Estimated by a model fitted to DFT

According to estimated r2SCAN+rVV10, a Cu(111)/rhombohedral trifluoride-type AlF₃(112̄0) stack (remark: this method failed a lab check: a work of adhesion's change between two substrates) has an interfacial work of separation of 0.32 J/m^2. At the estimated r2SCAN+rVV10 level, MgAu(110) on top of LaGaO₃(100) (remark: this method failed a lab check: work of separation) shows an interfacial work of separation of 1.53 J/m^2.